crystal  space group  system  method  remark  result
antifluorite dicalcium silicide  -  (111) face, from the bulk band edges  ML-r²SCAN  -  VBM depth below vacuum 2.77 eV
junction between Ge0.96875Si0.03125 and Sn0.09375Ge0.90625, coherently strained to (110)-oriented GaAs  -  -  ML-HSE06 + spin-orbit coupling  this method failed a lab check  valence-band offset (first layer minus the second layer) -0.24 eV
Cs2Rb3NpO6  C2/m  -  ML-r²SCAN  -  estimated band gap 1.51 eV
cubic Na3Sn4O12  Im-3, #204  -  ML-HSE06  -  estimated band gap 0.00 eV
tetragonal CdInAlTe4  I-4, #82  -  ML-r2SCAN+rVV10  without LO-TO splitting  highest-frequency Γ mode without LO–TO splitting 310 cm-1
hexagonal ZnO(10-10)/rhombohedral RbSmS2(0001) heterostructure  -  -  ML-r2SCAN+rVV10 with HSE06 band edges  4f levels left out  valence-band offset (film minus the substrate) -2.38 eV
orthorhombic LaAgSn  Immm, #71  -  ML-HSE06  -  estimated band gap 0.00 eV
HfNb4V  P-3m1  (11-20) surface  ML-r²SCAN  -  WF 4.46 eV
tetragonal Ca2RuPdN  P4/mmm, #123  (111) face  ML-r²SCAN  -  surface energy σ 1.14 J m⁻²
ScCoBC  P4/nmm  -  ML-r²SCAN  without LO-TO splitting  highest-frequency Γ mode without LO–TO splitting 1159 cm-1
As(0001)–ML SnS interface  -  -  ML-r2SCAN+rVV10  -  rigid work of separation 0.34 J m⁻²
columbium  -  dilute solid solution of molybdenum  ML-r²SCAN  -  solution enthalpy referenced to the pure solute element -0.27 eV
Sc2AlN3  P-1  -  ML-HSE06  -  ε∞ 6.60
InSe(0001) (P63/mmc) deposited on B1 LiF(100)  -  -  ML-r2SCAN+rVV10  this method failed a lab check  work per unit area to separate the interface into two free surfaces 0.21 J m⁻²
amorphous germanium-antimony-selenium-sulfur (50 at.% Ge, 17 at.% Sb, 21 at.% Se and 12 at.% S)  -  -  ML-r2SCAN with HSE06's shift  a learned potential made the glass; this method failed a lab check  estimated Eg (Tauc) 0.47 eV
BaSnF6  P1  F vacancy  ML-HSE06  further charges may be stable  charge-state transition level (0/−) referenced to the VBM 5.51 eV
Ta in W at 500 K  -  -  ML-r²SCAN  -  segregation free energy at grain boundaries (ΔF_seg) -0.23 eV
monoclinic Cr4OF11  C2, #5  -  ML-r2SCAN+U  -  conduction-band effective mass 11.1 m_e
monoclinic ZnAl3GeN5  P21, #4  -  ML-r²SCAN  -  ε∞ 4.65
tetragonal Al2SnTe  I-42d, #122  temperature: 300  ML-r²SCAN  -  direction-averaged phonon thermal conductivity of the isotopically pure crystal at 300 K from the Boltzmann transport equation with r2SCAN 19.0 W/(m K)
orthorhombic FrCsN2O6  Pmmn, #59  (100) face  ML-r2SCAN+rVV10  -  VBM depth below vacuum 5.75 eV
orthorhombic Sc6ZrIn5  Immm, #71  (103) face  ML-r²SCAN  -  r2SCAN-calculated carbon adsorption energy ΔE_C 0.78 eV
monolayer ZrS2 on CoSi2(111)  -  -  ML-r2SCAN+rVV10  -  rigid work of separation 0.63 J m⁻²
double-layer Bi2S3  -  -  ML-r2SCAN+rVV10  this method failed a lab check  energy per unit area required to separate the layers 0.271 J m⁻²